* bcc W(100)/orthorhombic TlI(010): ML-r2SCAN+rVV10 with HSE06 band edges (remark: this method failed a lab check) Schottky barrier to the conduction band 0.57 eV
* HfZrMnFeSi2 in Pmc2_1, #26: ML-DFT-r2SCAN formation enthalpy -0.68 eV/atom
* GaP$_{0.3125}$Sb$_{0.6875}$–Al$_{0.0625}$Ga$_{0.9375}$As$_{0.875}$Sb$_{0.125}$ heterointerface, (001) orientation, at the in-plane lattice constant of In$_{0.5625}$Al$_{0.4375}$As$_{0.3125}$P$_{0.6875}$: ML-HSE06 + spin-orbit coupling (remark: this method failed a lab check) valence band offset (first layer relative to the second layer) 0.47 eV
* Sn2GeP2 in P21/c: ML-DFT-r2SCAN bulk modulus 45.7 GPa
* melt-quenched amorphous Y$_{0.45}$Al$_{0.36}$Si$_{0.13}$B$_{0.06}$O$_{1.565}$: ML-r2SCAN+rVV10 (remark: a learned potential made the glass) formation energy E$_f$ -3.46 eV/atom
* Mg$_6$Ti$_8$N$_9$ in #164: ML-DFT-PBEsol predicted energy gap 0.00 eV
* (CPS$_3$Cl)(VF$_6$) in #2: ML-r2SCAN+rVV10 formation enthalpy -1.80 eV/atom
* Fe4Co8Al3Si in Pmm2, (021) surface: ML-DFT-r2SCAN electron work function 4.63 eV
* ML Bi$_2$Se$_3$ in contact with Ag(110): ML-r2SCAN+rVV10 unrelaxed W$_{sep}$ 0.84 J/m²
* MgH40C27O12 in Cmc21: ML-r2SCAN+rVV10 average electron effective mass 9.9 m_0
* Fm-3m TiC(100) on Pnnm Bi2O2S(110): ML-r2SCAN+rVV10 with HSE06 band edges (remark: this method failed a lab check) Schottky barrier to the conduction band 0.13 eV
* HfAuIn$_2$ in #69, (111)-oriented surface: ML-RPBE H adsorption energy (RPBE) -0.20 eV
* AuPS$_2$ in #15: ML-r2SCAN+rVV10 average electron effective mass 0.55 m_0
* La$_9$ZrCd$_6$As$_{20}$ in #131, (221)-oriented surface: ML-DFT-r2SCAN surface energy σ 0.76 J/m²
* monolayer PdSe2 on Pt(100): ML-r2SCAN+rVV10 unrelaxed W$_{sep}$ 2.27 J/m²
* Y$_3$In$_3$Sb$_2$O$_{14}$ in #12: ML-DFT-HSE06 predicted energy gap 3.73 eV